Properties predicted by machine learning for possibly hypothetical materials (not simulated directly)

AgNa3O6Si (11-1) (C2/c, No. 15), from the bulk band edges by ML-DFT (r2SCAN) => IP 5.22 eV
Br9FrRb2Sb2 (Cm, No. 8) by ML-hybrid DFT (HSE06) => estimated band gap E_g 2.20 eV
MnTe4Zn (001) (P2/m, No. 10) by ML-r2SCAN+rVV10 => vacuum work function 5.27 eV
bcc Ta, dilute Zn solute by ML-DFT (r2SCAN) => dissolution energy from the elemental solute 0.28 eV
junction between potassium tantalate and PbHf0.5Ti0.5O3 on AgSbO3(001) by an ML model of a dielectric-dependent hybrid + spin-orbit coupling (remark: this method failed a lab check) => ΔE_c (PbHf0.5Ti0.5O3 relative to KTaO3) 0.52 eV
Ca5Nb2O10 (P21) by ML-DFT (r2SCAN) => r2SCAN-calculated ε_inf 3.88
Si0.58Al0.42O0.914N0.584 glass by ML-DFT (r2SCAN) (remark: a learned potential made the glass) => estimated band gap including tail states 3.51 eV
(In2O3)0.701(Al2O3)0.168(MgO)0.131 glass by ML-DFT (r2SCAN) (remark: a learned potential made the glass) => ε(0) 14.6
junction between LaAl0.25Lu0.75O3 and BaZr0.5Ti0.5O3 on KTaO3(001) by an ML model of a dielectric-dependent hybrid + spin-orbit coupling (remark: this method failed a lab check) => ΔE_v (LaAl0.25Lu0.75O3 relative to BaZr0.5Ti0.5O3) 0.62 eV
B2C6Ca (Cmmm, No. 65) by ML-r2SCAN+rVV10 => modulus of rigidity (G) 87 GPa
CaGa2Ni3 (P6_3/mmc, No. 194) by ML-DFT (r2SCAN) => modulus of rigidity (G) 48.9 GPa
3C-SiC(110) covered by ScPd2Ga by ML-r2SCAN with HSE06 band edges (remark: this method failed a lab check) => E_c − E_F at the interface 0.68 eV
Al4Fe2Ga15Sc6 (I4/mmm, No. 139) by ML-DFT (r2SCAN) => electron-phonon resistivity at 300 K 41.4 μΩ·cm
Cl6K2Pa (P4_2mc, No. 105) by ML-r2SCAN+rVV10 => ΔE_f -2.31 eV per atom
R-3m PtCoO2(01-12) on P41212 SiO2(101) by ML-r2SCAN+rVV10 with HSE06 band edges (remark: this method failed a lab check) => E_c − E_F at the interface 3.68 eV
Sr2Zr4Tl2WO16 (P21), (10-1) surface, from the bulk band edges by ML-r2SCAN+U => IP 6.67 eV
C2O6TlY (C2/c, No. 15), N incorporated on the O sublattice (N_O) by ML-r2SCAN with HSE06 band edges (remark: further charges may be stable) => (+/0) thermodynamic transition level above the valence band edge 0.90 eV
Cu4ScSi2 (P4_2/mnm, No. 136) by ML-DFT (r2SCAN) => electron-phonon resistivity at 300 K 17.2 μΩ·cm
AlGaGe (P4/nmm, No. 129) by ML-DFT-PBEsol => electron-phonon resistivity at 300 K 12.5 μΩ·cm
Ag3FrLa2Te5 (Cmcm, No. 63) by ML-r2SCAN+rVV10 => bulk modulus 35.0 GPa
Ag3AsS4 (Pmn2_1, No. 31), O incorporated on the As sublattice (O_As), in the growth limit that most favours this defect by ML-r2SCAN with HSE06 band edges (remark: further charges may be stable) => midgap formation energy 2.28 eV
CaCl12Cs2Hg3Sr (P-1, No. 2) by ML-r2SCAN+rVV10 => valence-band hole effective mass 4.8 m_e
F4Nd2SrTe2 (112) (I4/mmm, No. 139) by ML-DFT (r2SCAN) (remark: 4f levels left out) => IP 4.28 eV
In0.25Al0.5625Ga0.1875As0.0625P0.9375/Al0.25Ga0.75As on GaAs(001) by ML-HSE06 + spin-orbit coupling (remark: this method failed a lab check) => ΔE_v (In0.25Al0.5625Ga0.1875As0.0625P0.9375 relative to Al0.25Ga0.75As) -0.56 eV